Surrogate-model predictions

formula & theory & remark & work of separation [J/m²] \\
\hline
P63/mmc TiSe(10-10) on P42/mnm FeF2(110) & surrogate r2SCAN+rVV10 & this method failed a lab check: work of separation & 1.6 \\
Mo$_3$Te$_4$ (10$\bar{1}$1) (R$\bar{3}$) on Pt$_3$Si (110) (C2/m) & surrogate r2SCAN+rVV10 & - & 1.4 \\